ML estimates for possibly hypothetical materials

ML-r2SCAN run on amorphous Ta58Si27La15 oxide (remark: a learned potential made the glass) finished: predicted Eg including tail states = 3.83 eV
ML-r2SCAN run on interface between Pd3Sn and ZnO(000-1) finished: γ_int = 1.27 J/m2
ML-r²SCAN with HSE06 band edges run on interface between YGa6 and 6H-SiC(000-1) (remark: this method failed a lab check) finished: Ec − EF at the interface = 2.24 eV
ML-r2SCAN run on AgAsSO6 (space group P312), at a temperature of 300 K finished: kL (no isotope scattering) = 5.1 W/m-K
ML-r²SCAN+rVV10 with HSE06 band edges run on Pnma SrGd2O4(001) on P63mc ZnO(11-20) (remark: 4f levels left out) finished: valence band discontinuity ΔEv (positive if higher in SrGd2O4) = 0.04 eV
ML-r2SCAN run on amorphous SiO2/HfO2 with an oxide layer of 75% Be and 25% Sn (remark: a learned potential made the glass; this method failed a lab check; the HfO2 is largely crystalline) finished: threshold voltage shift ΔVth = 0.064 V
ML-r²SCAN+rVV10 run on SrB2S4 (space group Cc) finished: bulk modulus = 39.4 GPa
ML-r²SCAN+rVV10 with HSE06 band edges run on GaAs(110) [F-43m] covered by Y2BiO2(001) [I4/mmm] (remark: this method failed a lab check) finished: Ec − EF at the interface = 0.76 eV
ML-r2SCAN run on interface between HfMo2 and O-terminated diamond(110) finished: γ_int = -2.80 J/m2
ML-HSE06 run on CuIn5S8 (space group F-43m) finished: electronic part of the relative permittivity (εel) = 6.66
ML-r²SCAN+rVV10 run on Ni(111) on V2C(111) (ζ-Fe2N structure) (remark: this method failed a lab check) finished: ideal work of separation = 4.03 J/m2
an ML model of a dielectric-dependent hybrid + SOC run on PbHfO3/KTa0.5Nb0.5O3 on KTaO3(001) (remark: this method failed a lab check) finished: conduction band discontinuity ΔEc (positive if higher in KTa0.5Nb0.5O3) = -0.57 eV